Estimated by a model fitted to DFT

We ran surrogate r2SCAN on Ru on interstitial sites in charge state +1 in polar orthorhombic HfO2 and found that its migration barrier is 2.5 eV.
When the 1NN complex of one Sr atom in place of a host Ga atom with one Sr atom in place of a host Ga atom in beta-Ga2O3 (C2/m) is calculated with estimated HSE06, the association energy for Sr_Ga(0) + Sr_Ga(0) → Sr_Ga–Sr_Ga(0) is 0.54 eV.